Machine-learning estimates, not calculations

ML-HSE06 predicts that Ti substituting Zn and migrating via a Zn vacancy in the -1 charge state in ZnS (zinc-blende) has a hopping barrier for long-range diffusion of 1.55 eV.

surrogate r2SCAN predicts that In(i), q = +1 in monoclinic HfO2 has a diffusion barrier of 2.22 eV.

ML-estimated HSE06 gives interstitially diffusing S carrying total charge -2 in MgO (Fm-3m) (rock-salt) a long-range migration barrier of 1.82 eV.

ML-predicted HSE06 predicts that Ag_int carrying total charge +2 in hafnon, HfSiO4 has a long-range migration barrier of 0.32 eV.

ML-estimated r2SCAN predicts that B interstitial [+1] in Si2N2O (Cmc21) (orthorhombic) has a kinetic barrier to long-range diffusion of 1.6 eV.

ML-r2SCAN gives As interstitial carrying total charge +5 in GaN (wurtzite) an activation energy for migration of 1.99 eV.

surrogate r2SCAN predicts that Fe_C + V_C complex [-2] in 3C-SiC has a rate-limiting migration barrier of 4.53 eV.

estimated r2SCAN gives interstitial N diffusion in ZrO2 (P21/c) (monoclinic, charge -1) a diffusion barrier of 2 eV.